Machine-learning estimates, not calculations

- zinc-blende InP (F-43m), B on In's site next to interstitial N: ML-predicted HSE06 hybrid DFT (remark: shallow levels aren't counted) (+/0) thermodynamic transition level above the valence band edge 0.57 eV
- beta-silicon nitride (P63/m), B_Si-Zn_Si pair: ML-estimated HSE06 hybrid DFT (remark: shallow levels aren't counted) (2-/3-) thermodynamic transition level above the valence band edge 2.5 eV
- magnesia (MgO), Li_Mg-Te_O pair: ML-estimated HSE06 hybrid DFT E_b for (Li_Mg-Te_O)⁺ from Li_Mg⁻ + Te_O²⁺ (> 0 is attractive) 1.97 eV
- 4H-silicon carbide, diffusion of C-site Zr via C vacancies, q=+1: estimated r2SCAN meta-GGA migration barrier 5.39 eV